A fitted model's guesses for known or invented materials (not calculations)

According to ML-r2SCAN with HSE06's shift, amorphous Co58Ti25Lu17 oxide (remark: a learned potential made the glass; this method failed a lab check) has an estimated Tauc gap of 4.0 eV. According to ML-r2SCAN with HSE06's shift, amorphous Ge18P8Te74 (remark: a learned potential made the glass; this method failed a lab check) has an estimated Tauc gap of 0.6 eV. At the ML-r2SCAN with HSE06's shift level, amorphous barium-germanium-silicon-selenium (12 at.% Ba, 37 at.% Ge, 21 at.% Si and 30 at.% Se) (remark: a learned potential made the glass; this method failed a lab check) shows an estimated Tauc gap of 1.0 eV. According to ML-r2SCAN with HSE06's shift, amorphous Si56Al29Sb15 oxide (remark: a learned potential made the glass; this method failed a lab check) has an estimated Tauc gap of 4.8 eV. At the ML-r2SCAN with HSE06's shift level, amorphous Sc54B46 oxide (remark: a learned potential made the glass; this method failed a lab check) shows an estimated Tauc gap of 5.9 eV. According to ML-r2SCAN with HSE06's shift, amorphous tin-aluminum-selenium (23 at.% Sn, 18 at.% Al and 59 at.% Se) (remark: a learned potential made the glass; this method failed a lab check) has an estimated Tauc gap of 1.5 eV. At the ML-r2SCAN with HSE06's shift level, amorphous gallium-silver-niobium-tellurium (26 at.% Ga, 19 at.% Ag, 13 at.% Nb and 42 at.% Te) (remark: a learned potential made the glass; this method failed a lab check) shows an estimated Tauc gap of 0.9 eV. At the ML-r2SCAN with HSE06's shift level, amorphous Cu68Nb32 oxide (remark: a learned potential made the glass; this method failed a lab check) shows an estimated Tauc gap of 3.7 eV. At the ML-r2SCAN with HSE06's shift level, amorphous germanium-antimony-tellurium (7 at.% Ge, 71 at.% Sb and 22 at.% Te) (remark: a learned potential made the glass; this method failed a lab check) shows an estimated Tauc gap of 0.3 eV. According to ML-r2SCAN with HSE06's shift, amorphous Si$_{24.1}$Ta$_{9.4}$Al$_{4.1}$O$_{31.2}$N$_{31.2}$ (remark: a learned potential made the glass; this method failed a lab check) has an estimated Tauc gap of 3.7 eV. At the ML-r2SCAN with HSE06's shift level, strontium-hafnium-arsenic glass (75 at.% Sr, 16 at.% Hf and 9 at.% As) (remark: a learned potential made the glass; this method failed a lab check) shows an estimated Tauc gap of 2.0 eV. At the ML-r2SCAN with HSE06's shift level, amorphous Zr$_{32.2}$La$_{1.3}$O$_{66.4}$ (remark: a learned potential made the glass; this method failed a lab check) shows an estimated Tauc gap of 5.1 eV. According to ML-r2SCAN with HSE06's shift, amorphous Zn10Se76Te14 (remark: a learned potential made the glass; this method failed a lab check) has an estimated Tauc gap of 1.1 eV. According to ML-r2SCAN with HSE06's shift, amorphous As61Ta27Ni7Te5 oxide (remark: a learned potential made the glass; this method failed a lab check) has an estimated Tauc gap of 4.5 eV. At the ML-r2SCAN with HSE06's shift level, amorphous germanium-tellurium-selenium (17 at.% Ge, 77 at.% Te and 6 at.% Se) (remark: a learned potential made the glass; this method failed a lab check) shows an estimated Tauc gap of 0.6 eV. At the ML-r2SCAN with HSE06's shift level, amorphous Hf$_{23.1}$Sc$_{4.8}$Te$_{4.1}$Y$_{2.4}$O$_{65.5}$ (remark: a learned potential made the glass; this method failed a lab check) shows an estimated Tauc gap of 4.5 eV.